Properties predicted by machine learning for known or invented materials (not first-principles results).

ML-r2SCAN+rVV10 gives CuMg2HSe4 [Cm] a vibrational free energy at 1000 K of -361 meV/atom. ML-DFT-r2SCAN predicts that SrPbHfO4 [P2_12_12_1] has a vibrational free energy at 1000 K of -311 meV/atom.